Output of a DFT surrogate for known or invented materials (not first-principles results):

When Na2AgAlP2 (space group No. 72) (T/K = 300) is calculated with ML-r²SCAN+rVV10, the lattice thermal conductivity without isotope scattering is 1.38 W/m·K.